README: all listed values are machine-learned estimates of what the stated method would give and should not be cited as calculations or measurements. Some random noise has been added.

System: TaSi2 (10-11) coated with Tl (0001), with a sheet density of 1.4e15 Cr atoms per cm² at the boundary (remark: not checked against measurements); functional: ML-r2SCAN; interfacial work of separation: 1.49 J/m².
At the ML-r2SCAN+rVV10 level, the film-substrate work of separation (including relaxation, with the impurity remaining on the surface where it is more stable) for Rh (111) in contact with LiGaO2 (010) across an interface containing F at 0.15 monolayer coverage (remark: this method failed a lab check: a work of adhesion's change between two substrates) is 1.5 J/m².
When Cu3Au (111) on IrO2 (110) with 1/3 ML of Cl between them (remark: this method has passed no lab check, and failed one on pairs that react) is treated with ML-r2SCAN+rVV10, the interfacial work of separation is about 1.11 J/m².
When Pt (111) on Nb2O5 (111) with B at a coverage of 0.53 ML trapped beneath the film (remark: this method failed a lab check: a work of adhesion's change between two substrates) is treated with ML-r2SCAN+rVV10, the impurity-modified work of separation is about 1.9 J/m².
Checked the ML-r2SCAN work of adhesion (energy per area to part the interface into relaxed surfaces, leaving the impurity where the energy is lower) for Au (111) bonded to VB (101) with an amount of O equivalent to 0.67 ML in between (remark: not checked against measurements) and got 0.0 J/m².
For the Pt (111)/Al2SiO5 (001) junction incorporating 11.4 F atoms per square nanometre (remark: not checked against measurements), we find the ML-r2SCAN relaxed work of separation (cost per unit area of detaching the film, with the impurity on the more favourable face) to be 1.0 J/m².
If ML-r2SCAN is used for the Sb (0001)/KMgF3 (110) stack with B at 5.3 atoms per nm² between the layers (remark: not checked against measurements), the resulting relaxed adhesion energy (work per area to split the interface, minimized over which surface keeps the impurity) is 0.0 J/m².
The ML-r2SCAN+rVV10 number for the relaxed work of separation of an overlayer of Au (111) on BaSO4 (100) with 6.1e14 Cl atoms per square centimetre at the buried interface (remark: this method failed a lab check: a work of adhesion's change between two substrates) is 0.1 J/m².
In the ML-r2SCAN description of the RuAl (110)/LaAlO3 (10-14) boundary decorated with 12.3 atoms/nm² of P (remark: not checked against measurements), the work of separation (relaxed, with the impurity staying on whichever surface gives the lower energy) is 0.72 J/m².
ML-r2SCAN | a layer of Os (0001) on a substrate of ε-TaN-type TaN (10-11) with an amount of S equivalent to 0.82 ML sandwiched between them (remark: not checked against measurements) | work of separation (relaxed separated slabs minus the joined interface, per unit area, with the impurity on its preferred side) | 2.33 J/m²
Note on the Zr (0001)/TiSi (110) interface with Cl impurities at 5.4e14 cm⁻² (remark: not checked against measurements): work of separation (relaxed, with the impurity staying on whichever surface gives the lower energy) with ML-r2SCAN is about 1.0 J/m².
We report the ML-r2SCAN+rVV10 impurity-modified work of separation for the Mo (110)/KCl (001) interface after the addition of O at an areal density of 10.3 nm^-2 (remark: this method failed a lab check: a work of adhesion's change between two substrates) as 0.4 J/m².
We report the ML-r2SCAN+rVV10 interfacial work of separation (both surfaces relaxed, impurity retained by the one that binds it more strongly) for the W (110)/V2C (111) interface with F at 3.4 atoms per nm² (remark: this method has passed no lab check, and failed one on pairs that react) as about 3.0 J/m².
With exchange and correlation described by ML-r2SCAN+rVV10, the relaxed work of separation (impurity left on the energetically preferred surface) for the interface between Na (110) and Si-terminated CoSi (111) containing a sheet density of 1.1e15 C atoms per cm² (remark: this method has passed no lab check, and failed one on pairs that react) is 1.1 J/m².
We report the ML-r2SCAN relaxed film-substrate work of separation for Co (0001) in contact with Ti-terminated Ti5Si3 (0001) across an interface containing 10.5 H atoms per square nanometre (remark: not checked against measurements) as 3.11 J/m².
